Surrogate-model predictions

film of hexagonal LaCu2(0001) on tetragonal TiAlN2(001) [rock salt (100)] | ML-predicted r2SCAN+rVV10 | work of separation W_sep: 2.3 J m⁻²
film of monoclinic BaBiO3(010) on SiC(110) (F-43m) | ML-predicted r2SCAN+rVV10 | work of separation W_sep: 2.7 J m⁻²
film of cubic ScAl3(111) on monoclinic Ta2O5(100) | ML-predicted r2SCAN+rVV10 (remark: this method failed a lab check: work of separation) | work of separation W_sep: 1.4 J m⁻²
layered boron nitride-structured BN(0001) with a CoAl(110) overlayer | ML-predicted r2SCAN+rVV10 (remark: this method failed its lab check) | work of separation W_sep: 0.2 J m⁻²
film of oP10-CrB4(100) on hexagonal NiAs(10-10) | ML-predicted r2SCAN+rVV10 | work of separation W_sep: 2.9 J m⁻²
Fm-3m BaSe(100) on P4/nmm LaOBr(001) | ML-predicted r2SCAN+rVV10 | work of separation W_sep: 0.2 J m⁻²
film of cubic V3Sb(111) on monoclinic V2O5(001) | ML-predicted r2SCAN+rVV10 (remark: this method failed a lab check: work of separation) | work of separation W_sep: 4.3 J m⁻²
film of hexagonal Ru(0001) on hexagonal InN(0001)B | ML-predicted r2SCAN+rVV10 (remark: this method failed a lab check: work of separation) | work of separation W_sep: 3.4 J m⁻²
RuB2(210) with an Al(001) overlayer | ML-predicted r2SCAN+rVV10 (remark: this method has passed no lab check, and failed one on pairs that react) | work of separation W_sep: 2.8 J m⁻²
Pm-3m VRh3(110) on Fm-3m TbAs(100) | ML-predicted r2SCAN+rVV10 | work of separation W_sep: 2.9 J m⁻²
Pm-3m CsPbBr3(100) on Pbam PbZrO3(001) | ML-predicted r2SCAN+rVV10 | work of separation W_sep: 1 J m⁻²
film of hexagonal Cr2AlC(0001) on hexagonal Sr(0001) | ML-predicted r2SCAN+rVV10 | work of separation W_sep: 2.2 J m⁻²
P6/mmm YB2(11-20) on I41md NbAs(001) | ML-predicted r2SCAN+rVV10 | work of separation W_sep: 3.4 J m⁻²
film of orthorhombic RuGa2(010) on tetragonal SnO2(101) | ML-predicted r2SCAN+rVV10 | work of separation W_sep: 1.7 J m⁻²
film of cubic TiCoSb(110) on tetragonal AgGaSe2(101) | ML-predicted r2SCAN+rVV10 | work of separation W_sep: 1.6 J m⁻²
film of bcc Ta(111) on β-BeO2H2(011) | ML-predicted r2SCAN+rVV10 (remark: this method failed a lab check: work of separation) | work of separation W_sep: 1.3 J m⁻²
film of orthorhombic In4Te3(010) on monoclinic BaBiO3(10-1) | ML-predicted r2SCAN+rVV10 | work of separation W_sep: 0.6 J m⁻²
film of MAX-phase Ti2GaN(10-11) on rock-salt InTe(100) | ML-predicted r2SCAN+rVV10 | work of separation W_sep: 1.5 J m⁻²
film of orthorhombic BaPd(111) on trigonal SiO2(10-10) | ML-predicted r2SCAN+rVV10 (remark: this method failed a lab check: work of separation) | work of separation W_sep: 2.4 J m⁻²
P21/m TaSe3(10-1) on P-3m1 PtS2(0001) | ML-predicted r2SCAN+rVV10 (remark: this method failed a lab check: work of separation) | work of separation W_sep: 0.3 J m⁻²
film of cubic Fe3O4(100) on monoclinic BiS2(10-1) | ML-predicted r2SCAN+rVV10 (remark: this method failed a lab check: work of separation) | work of separation W_sep: 1.1 J m⁻²
tetragonal zirconia-structured ZrO2(101) with a Li(110) overlayer | ML-predicted r2SCAN+rVV10 (remark: this method failed a lab check: a work of adhesion's change between two substrates) | work of separation W_sep: 1.3 J m⁻²
film of cubic BeSe(110) on cubic Rb2PbCl6(110) | ML-predicted r2SCAN+rVV10 | work of separation W_sep: 0.4 J m⁻²
film of rock-salt LaBi(100) on hexagonal Mg(0001) | ML-predicted r2SCAN+rVV10 | work of separation W_sep: 0.9 J m⁻²
film of rock-salt ThSe(100) on tetragonal V8N(100) | ML-predicted r2SCAN+rVV10 | work of separation W_sep: 2.5 J m⁻²
C-terminated Ti3AlC(111) with a Pd(001) overlayer | ML-predicted r2SCAN+rVV10 (remark: this method has passed no lab check, and failed one on pairs that react) | work of separation W_sep: 4.5 J m⁻²
film of cubic ScAl3(110) on cubic Na2Se(110) | ML-predicted r2SCAN+rVV10 (remark: this method failed a lab check: work of separation) | work of separation W_sep: 0.8 J m⁻²
Cmcm SrSn(111) on P-3m1 SrMg2Sb2(0001) | ML-predicted r2SCAN+rVV10 (remark: this method failed a lab check: work of separation) | work of separation W_sep: 0.9 J m⁻²
film of cubic AcH2(111) on tetragonal BaWO4(112) | ML-predicted r2SCAN+rVV10 (remark: this method failed a lab check: work of separation) | work of separation W_sep: 0.9 J m⁻²
R-3m NaTmS2(10-14) on F-43m CdS(110) | ML-predicted r2SCAN+rVV10 | work of separation W_sep: 0.6 J m⁻²
film of monoclinic BiO2(100) on α-CdP2(110) | ML-predicted r2SCAN+rVV10 | work of separation W_sep: 1.1 J m⁻²
film of hexagonal Dy(10-10) on monoclinic Nb6C5(11-1) | ML-predicted r2SCAN+rVV10 | work of separation W_sep: 3.5 J m⁻²